Learned estimates of DFT results for possibly hypothetical materials.

## La2Fe8As (space group Amm2)
ML-r²SCAN results
absorptive part of the interband relative permittivity at 3 eV: 14.0

## Li4Ta4CSeS6 (space group P21/c)
ML-r²SCAN results
first-moment Debye temperature: 506 K

## AgAlSnSe4 (space group I-4)
ML-r²SCAN results
frequency of the most intense IR-active phonon: 342 1/cm

## BaY₂Se₄ (space group R-3m, #166)
ML-r2SCAN+rVV10 results
cohesive energy with SOC: 5.25 eV atom⁻¹